Estimated by a model fitted to DFT

When Cr migration by the interstitial mechanism in MgO in Fm-3m (rock-salt, charge 0) is calculated with ML-HSE06, the activation energy for migration is 0.48 eV.

When mobile interstitial Zr, q = +4 in BAs in F-43m (zinc-blende) is calculated with surrogate r2SCAN, the migration barrier is 2.87 eV.

We ran surrogate r2SCAN on Zr_Rh–V_Rh pair in Rh (fcc) and found that its migration enthalpy is 1.87 eV.

We ran ML-predicted r2SCAN on Ti-site Mg with an adjacent Ti vacancy in TiC in Fm-3m (rock-salt) and found that its long-range migration barrier is 4.88 eV.

When mobile interstitial B in charge state -1 in YF3 (orthorhombic) is calculated with estimated r2SCAN, the long-range migration barrier is 1.18 eV.

When vacancy-mediated Ni_Hf (V_Hf partner) with charge -2 in polar orthorhombic HfO2 is calculated with estimated r2SCAN, the migration enthalpy is 2.91 eV.

When diffusing Si interstitials with charge 0 in TiO2 in I41/amd (anatase) is calculated with ML-estimated HSE06, the migration energy is 1.17 eV.

When F_Si with a neighbouring V_Si in NiSi in Pnma (orthorhombic) is calculated with ML-estimated r2SCAN, the migration barrier is 1.6 eV.

We ran ML-predicted HSE06 on interstitial S atoms with charge -2 in zinc-blende GaP and found that its kinetic barrier to long-range diffusion is 1.17 eV.

We ran ML-estimated r2SCAN on C_As–V_As pair, q = -1 in zinc-blende GaAs and found that its rate-limiting migration barrier is 2.47 eV.

When mobile interstitial Ge [+2] in CdTe in F-43m (zinc-blende) is calculated with surrogate r2SCAN, the kinetic barrier to long-range diffusion is 0.79 eV.

When interstitial S atoms carrying total charge -2 in rhombohedral LiTaO3 is calculated with ML-r2SCAN, the diffusion barrier is 1.21 eV.

We ran ML-estimated HSE06 on As_int [-1] in LaAlO3 (rhombohedral) and found that its migration enthalpy is 0.98 eV.

When I_O + V_O complex in the +3 charge state in bixbyite Sc2O3 is calculated with ML-HSE06, the long-range migration barrier is 2.26 eV.

We ran ML-estimated HSE06 on Fe on Sn moving with a neighbouring V_Sn in the -3 charge state in SnO2 (rutile) and found that its migration barrier is 2.79 eV.

When the 0 state of the interstitial Pd atom in bulk 2H-WSe2 is calculated with ML-estimated r2SCAN, the migration enthalpy is 0.78 eV.

When Pd(i)^+1 in rhombohedral YOF is calculated with ML-predicted HSE06, the rate-limiting migration barrier is 1.64 eV.

We ran ML-HSE06 on migration of interstitial Ti in Si in Fd-3m (diamond-cubic, charge -1) and found that its migration barrier is 1.79 eV.

When Sb_Al + V_Al complex in the -1 charge state in Al2O3 in R-3c (corundum) is calculated with surrogate r2SCAN, the rate-limiting migration barrier is 2.64 eV.

When Pt(i), q = +2 in zinc-blende InP is calculated with ML-estimated r2SCAN, the migration barrier is 0.99 eV.

We ran ML-predicted r2SCAN on interstitially diffusing In in charge state 0 in 3C-SiC and found that its energy barrier for diffusion (excluding formation) is 1.82 eV.

We ran ML-r2SCAN on the Mg interstitial [0] in SiGe in F-43m (ordered zinc-blende) and found that its kinetic barrier to long-range diffusion is 1.29 eV.

We ran ML-predicted r2SCAN on Re migration by the interstitial mechanism in ZnTe in F-43m (zinc-blende, charge +2) and found that its migration enthalpy is 1.12 eV.

We ran ML-estimated r2SCAN on the interstitial Ru atom with charge +3 in ZnS in F-43m (zinc-blende) and found that its activation energy for migration is 1.24 eV.